Estimated by a model fitted to DFT

ML-r2SCAN+rVV10 gives an osmium(0001) [P6<sub>3</sub>/mmc]/Sc<sub>5</sub>Ge<sub>3</sub>(0001) [P6<sub>3</sub>/mcm] junction an ideal work of separation (W<sub>sep</sub>) of 3.34 J/m².
ML-r2SCAN+rVV10 gives a tantalum(110) [Im-3m]/titanium carbide (100) [Fm-3m] junction an ideal work of separation (W<sub>sep</sub>) of 4.26 J/m².
ML-r2SCAN+rVV10 gives a cesium(100) [Im-3m]/Fe<sub>3</sub>Al<sub>2</sub>Si<sub>3</sub>(001) [P-1] junction (remark: this method failed a lab check: work of separation) an ideal work of separation (W<sub>sep</sub>) of 1.25 J/m².
ML-r2SCAN+rVV10 gives a lithium nitride (11-20) [P6/mmm]/Ag<sub>2</sub>ZnSiS<sub>4</sub>(010) [Pc] junction an ideal work of separation (W<sub>sep</sub>) of 1.57 J/m².
ML-r2SCAN+rVV10 gives P63/mmc Co(0001) on P-3m1 TiS2(0001) (remark: this method failed a lab check: work of separation) an ideal work of separation (W<sub>sep</sub>) of 1.69 J/m².
ML-r2SCAN+rVV10 gives an AuSn(10-11) [P6<sub>3</sub>/mmc]/Co<sub>2</sub>MnSi(110) [Fm-3m] junction an ideal work of separation (W<sub>sep</sub>) of 2.42 J/m².
ML-r2SCAN+rVV10 predicts that F-43m InAs(110) on Pnma Ca2Si(011) has an ideal work of separation (W<sub>sep</sub>) of 1.29 J/m².
ML-r2SCAN+rVV10 predicts that an iron platinum (001) [P4/mmm]/ScRh<sub>3</sub>(100) [Pm-3m] junction has an ideal work of separation (W<sub>sep</sub>) of 6.03 J/m².
ML-r2SCAN+rVV10 predicts that Fm-3m Au(100) on Pnma CoB(110) has an ideal work of separation (W<sub>sep</sub>) of 2.94 J/m².
ML-r2SCAN+rVV10 gives a tin(100) [I4<sub>1</sub>/amd]/scandium monosilicide (010) [Cmcm] junction an ideal work of separation (W<sub>sep</sub>) of 1.68 J/m².
ML-r2SCAN+rVV10 predicts that a NbIr(100) [P4/mmm]/diyttrium carbide (0001) [R-3m] junction has an ideal work of separation (W<sub>sep</sub>) of 3.73 J/m².
ML-r2SCAN+rVV10 predicts that a zirconium monotelluride (10-10) [P-6m2]/hafnium disulfide (0001) [P-3m1] junction (remark: this method failed a lab check: work of separation) has an ideal work of separation (W<sub>sep</sub>) of 0.29 J/m².